Estimates, from a fitted model

Columns: ML-estimated bandgap [eV]; ML-estimated characteristic Debye temperature [kelvins]; ML-estimated ion-clamped dielectric constant
Zn0.93Be2.07P2 | 1.58 555 9.6
LiZn0.95Mg0.05As | 1.48 386 9.4
Cu3Tm2RbS5 | 2.20 275 6.3
orthorhombic HoFe0.7Cr0.3O3 (Pnma) | 1.92 471 5.0
tetragonal Ge0.99C0.01O2 (P43212) | 5.24 367 2.78
As0.2P1.8O3 | 5.09 298 2.86
La1.61Ti0.39N0.66O2.28 | 2.22 395 5.4
Pt0.8924Ba0.0776S2 | 1.02 243 13.0
Cs2SBr4I2 | 1.92 113 4.86
RhAsO | 1.81 441 11.3
Zn0.2Mg0.8Sc2O4 | 5.75 664 3.66
SnGa2MnBaSe8 | 1.90 195 6.5
GeYCuS3 | 1.94 302 7.5
Al5C2Cl7 | 4.23 260 3.25
OsS0.7Se1.3 | 1.47 368 14.5
CsCa0.96Ho0.04Cl1.8I1.2 | 6.16 158 2.94
Ce0.3La0.7H2.9 | 1.57 374 8.2
CsHgC3O3N3 | 4.05 152 2.80
CuScEuSe3 | 1.40 238 8.5
Zn0.4Cu0.6Cl2 | 2.73 183 3.33
OsNiFe2O6 | 1.19 471 7.0
Cs0.3FLi0.7 | 10.69 312 1.98
Cu1.8Bi0.2Br | 1.56 163 6.4
Zn2MnN2 | 1.82 446 7.2
tetragonal Mg2SrH6 (P4/mmm) | 3.70 516 3.84
VCeS4 | 1.22 274 7.8
Eu0.03Gd0.97H3O3 | 5.71 389 3.36
In0.1Ga0.9As | 1.26 326 11.1
Ca2B5ClO9 | 6.89 566 2.75
Cd0.2Pb1.8SO5 | 4.08 231 3.91
ordered Zn0.5Hg0.5S | 1.71 224 6.4
CaRb2S2 | 3.69 215 3.40